| Formula | Space group | Case | Method | Remark | Result |
|---|---|---|---|---|---|
| Ca2BiInS5 | Cmc21, orthorhombic | Bi_In–In_Bi double antisite, charge: 0 | ML-r2SCAN+rVV10 | - | formation energy of a close antisite pair 0.7 eV |
| AuSn2Sb2 | Pbam, orthorhombic | - | ML-r2SCAN+rVV10 | - | predicted energy gap 0.0 eV |
| RbCuMnSe2 | C2/m | - | ML-DFT (r2SCAN) | - | effective hole mass 1.2 m_e |
| amorphous SiO2/HfO2 with an oxide layer of 75% Ba and 25% Be | - | - | ML-DFT (r2SCAN) | a learned potential made the glass; this method failed a lab check; the HfO2 is largely crystalline | threshold voltage shift ΔV_th -1.16 V |
| Mg21Te22S (201) | P-1, triclinic | - | ML-DFT (r2SCAN) | - | valence band maximum below the vacuum level 5.3 eV |
| K2CoSe2 | Ibam, orthorhombic | - | ML-r2SCAN+rVV10 and HSE06 | - | clamped-ion dielectric permittivity ε(∞) 4.0 |
| Sr3GeO | Pm-3m | (211) surface | ML-r2SCAN+rVV10 | - | E_vac − E_F 2.1 eV |
| Ba9Sc6TeSe2O15 | P4/mmm, tetragonal | C_O defect | ML-hybrid DFT (HSE06) | further charges may be stable | (0/1−) defect level above the top of the valence band 1.1 eV |
| K2EuMgSb2 | Pmc21 | - | ML-r2SCAN+rVV10 | - | predicted energy gap 0.2 eV |
| Y6SeO12 | R-3, rhombohedral | - | ML-DFT (r2SCAN) | - | conduction-band effective mass 1.2 m_e |
| InGaAs (In content 18.75%)/In0.1875Al0.75Ga0.0625As0.8125Sb0.1875 grown on AlP(110) | - | - | ML-HSE06 + spin-orbit coupling | this method failed a lab check | valence band offset E_v(In0.1875Ga0.8125As) − E_v(In0.1875Al0.75Ga0.0625As0.8125Sb0.1875) 0.1 eV |
| amorphous Zr43Hf30Si27 oxide | - | - | ML-DFT (r2SCAN) | a learned potential made the glass | low-frequency dielectric constant 15 |
| Na6Ca2(CO3)4(SO4) | Fd-3, cubic | at a temperature of 300 K | ML-DFT (r2SCAN) | - | lattice thermal conductivity without isotope scattering 1.1 W/m·K |
| Y2FePt4Si4 | Fmmm, orthorhombic | - | ML-DFT (r2SCAN) | - | shear modulus 62 GPa |
| BaIn (0001) | P63/mmc, hexagonal | - | ML-DFT (r2SCAN) | - | ΔE_ads(OH) at the r²SCAN level -1.9 eV |
| ScGd4 | Pca21 | - | ML-DFT (r2SCAN) | - | E_f 0.0 eV/atom |